Surrogate-model predictions

ML-predicted r²SCAN+rVV10 predicts that CuScO2 (10-10) (P6_3/mmc) covered by CoAl (110) (Pm-3m) (remark: this method failed a lab check: work of separation) has a work of separation (WoS) of 1.22 J/m2. ML-predicted r²SCAN+rVV10 gives Si2N2O (010) (Cmc2_1) covered by C (111) (Fd-3m) a work of separation (WoS) of 3.5 J/m2. ML-predicted r²SCAN+rVV10 predicts that Zr (0001) (P6_3/mmc) covered by Cu (100) (Fm-3m) has a work of separation (WoS) of 3.69 J/m2. ML-predicted r²SCAN+rVV10 gives Cu (100) (Fm-3m) covered by MoTe2 (001) (P2_1/m) a work of separation (WoS) of 1.23 J/m2. ML-predicted r²SCAN+rVV10 gives Fm-3m LaMg3(110) on I-4 Ni3P(100) a work of separation (WoS) of 3.05 J/m2. ML-predicted r²SCAN+rVV10 gives IrGe (001) (Pnma) covered by Hf3Ge (100) (P4_2/n) a work of separation (WoS) of 4.41 J/m2. ML-predicted r²SCAN+rVV10 gives Y(0001) on PdSi(011) (MnP structure) (remark: this method has passed no lab check, and failed one on pairs that react) an interfacial cleavage energy of 3.35 J/m2. ML-predicted r²SCAN+rVV10 predicts that I4/mcm W2B(001) on F-43m ZnS(100) (remark: this method failed a lab check: work of separation) has a work of separation (WoS) of 3.05 J/m2. ML-predicted r²SCAN+rVV10 gives B (10-11) (R-3m) covered by PtCoO2 (0001) (R-3m) (remark: this method failed a lab check: work of separation) a work of separation (WoS) of 5.58 J/m2. ML-predicted r²SCAN+rVV10 gives R-3m LiPb(11-20) on P63/mmc Mg(0001) a work of separation (WoS) of 1 J/m2. ML-predicted r²SCAN+rVV10 gives NiSi (210) covered by TiN (001) (remark: this method has passed no lab check, and failed one on pairs that react) an interfacial cleavage energy of 1.86 J/m2. ML-predicted r²SCAN+rVV10 gives Pa-3 CuS2(110) on P-6m2 WC(10-10) a work of separation (WoS) of 1.75 J/m2.